Values estimated by a neural network for known or invented materials (not calculations):

When SrGa<sub>3</sub>SnGe<sub>2</sub>O (Imm2) is calculated with ML-r2SCAN meta-GGA, the minimum unscreened ħω_p over polarizations is 1.76 eV.
When La<sub>5</sub>PtGe<sub>4</sub> (I4/mmm) is calculated with ML-r2SCAN+rVV10, the minimum unscreened ħω_p over polarizations is 1.13 eV.
When Nb<sub>3</sub>AlC (Cmcm) is calculated with ML-r2SCAN meta-GGA, the minimum unscreened ħω_p over polarizations is 2.44 eV.
When Zr2Sb3S (Cm) is calculated with ML-r2SCAN+rVV10, the minimum unscreened ħω_p over polarizations is 1.77 eV.
When Ta<sub>2</sub>Ti<sub>3</sub>Co<sub>9</sub>Pd<sub>3</sub> (P4mm) is calculated with ML-r2SCAN meta-GGA, the minimum unscreened ħω_p over polarizations is 1.52 eV.
We ran ML-r2SCAN meta-GGA on V5GeGa2 (I4/mcm) and found that its minimum unscreened ħω_p over polarizations is 1.67 eV.
When Ca<sub>2</sub>Mn<sub>3</sub>P<sub>4</sub> (P-4m2) is calculated with ML-r2SCAN meta-GGA, the minimum unscreened ħω_p over polarizations is 0.85 eV.
We ran ML-r2SCAN meta-GGA on SrCuZn<sub>6</sub> (R-3m) and found that its minimum unscreened ħω_p over polarizations is 4.00 eV.
We ran ML-r2SCAN meta-GGA on HfNiCuZn (I-4m2) and found that its minimum unscreened ħω_p over polarizations is 3.27 eV.
When Mg<sub>3</sub>NiPd<sub>7</sub>Au (R-3m) is calculated with ML-r2SCAN meta-GGA, the minimum unscreened ħω_p over polarizations is 3.45 eV.
When Y<sub>5</sub>Hf<sub>5</sub>Co<sub>5</sub>Ag<sub>5</sub>Au<sub>4</sub> (Cmmm) is calculated with ML-r2SCAN meta-GGA, the minimum unscreened ħω_p over polarizations is 1.81 eV.
We ran ML-r2SCAN meta-GGA on Na<sub>7</sub>VSn<sub>28</sub>Pd<sub>42</sub>W (P-3m1) and found that its minimum unscreened ħω_p over polarizations is 1.93 eV.
When BaMg<sub>3</sub>Sc<sub>12</sub>Ga<sub>8</sub> (P-3m1) is calculated with ML-r2SCAN meta-GGA, the minimum unscreened ħω_p over polarizations is 1.50 eV.
When La2Cu4Sn3In (P-4m2) is calculated with ML-r2SCAN meta-GGA, the minimum unscreened ħω_p over polarizations is 3.98 eV.
When Pt5CoZn6 (Cmmm) is calculated with ML-r2SCAN meta-GGA, the minimum unscreened ħω_p over polarizations is 5.48 eV.
When CaZn3Al (P21/m) is calculated with ML-r2SCAN meta-GGA, the minimum unscreened ħω_p over polarizations is 4.63 eV.